## ZnGaSbTe [R3m], (11-20) surface plane, from the bulk band edges
ML-HSE06 hybrid DFT results
electron affinity: 3.83 eV

## Ca6MnN5 [P63/mcm], (11-22) surface plane, from the bulk band edges
ML-HSE06 hybrid DFT results
electron affinity: 0.83 eV

## La2O3 [Ia-3], (111) surface, from the bulk band edges
ML-r2SCAN meta-GGA results
electron affinity: 1.30 eV

## CsTh2P3 [P-3m1], (01-12) surface plane, from the bulk band edges
ML-HSE06 hybrid DFT results
electron affinity: 2.71 eV

## SrTeSe3 [Pnma], (011) surface plane, from the bulk band edges
ML-HSE06 hybrid DFT results
electron affinity: 3.75 eV

## ZnSiO3 [Pnma], (120) surface plane, from the bulk band edges
ML-r2SCAN meta-GGA results
electron affinity: 2.94 eV

## AgScTe2 [R-3m], (12-32) surface plane, from the bulk band edges
ML-r2SCAN+rVV10 results
electron affinity: 4.48 eV

## Ag2MgSbSe2S2 [C2], (001) surface, from the bulk band edges
ML-r2SCAN meta-GGA results
electron affinity: 5.12 eV

## Fe2S3 [R-3c], (0001) surface plane, from the bulk band edges
ML-r2SCAN meta-GGA results
electron affinity: 5.62 eV

## W(AsO4)F [C2/c], (001) surface plane, from the bulk band edges
ML-HSE06 hybrid DFT results
electron affinity: 4.98 eV

## Ac5C2Br9 [P-1], (1-10) surface plane, from the bulk band edges
ML-r2SCAN meta-GGA results
electron affinity: 2.49 eV

## Na2(NH3)2B12H12 [P-3m1], (0001) surface, from the bulk band edges
ML-HSE06 hybrid DFT results
electron affinity: 0.55 eV

## InAs7 [P21/c], (10-2) surface plane, from the bulk band edges
ML-r2SCAN meta-GGA results
electron affinity: 4.33 eV

## MnCdZn2S4 [P-62c], (0001) surface plane, from the bulk band edges
ML-r2SCAN meta-GGA results
electron affinity: 4.08 eV

## ordered In0.25Al0.75Sb [P-43m], (210) surface plane, from the bulk band edges
ML-r2SCAN meta-GGA results
electron affinity: 3.57 eV

## CdC12Mo2H10Br2 [P-1], (100) surface plane, from the bulk band edges
ML-HSE06 hybrid DFT results
electron affinity: 3.31 eV